# Estimates from a network trained on simulations for known or invented materials

| Crystal | Space group | Functional | Remark | Result |
|---|---|---|---|---|
| glassy (ZrO2)0.58(SiO2)0.37(HfO2)0.05 | - | ML-DFT (r2SCAN) | a learned potential made the glass | static relative permittivity ε_r 14 |
| Li(110)/MoSi-terminated W5Si3-type Mo5Si3(110) stack | - | ML-r²SCAN+rVV10 | this method failed a lab check | work of separation W_sep 2.3 J/m2 |
| InIF2 | #74 | ML-hybrid DFT (HSE06) | - | estimated energy band gap 2.0 eV |
| CaInBi4 | #63 | ML-r²SCAN+rVV10 | - | modulus of rigidity 8 GPa |
| YAs2Pd16Rh6 | #215 | ML-DFT (r2SCAN) | - | plasma frequency 3.0 eV |
| fluorine in titanium at 400 K | - | ML-DFT (r2SCAN) | - | grain boundary segregation free energy -0.2 eV |
| orthorhombic CuSe2(010)/cubic ZnSe(110) Schottky contact | - | ML-r²SCAN+rVV10 with HSE06 band edges | this method failed a lab check | electron Schottky barrier 1.5 eV |
| FrAuBr6 | #2 | ML-hybrid DFT (HSE06) | - | estimated energy band gap 2.2 eV |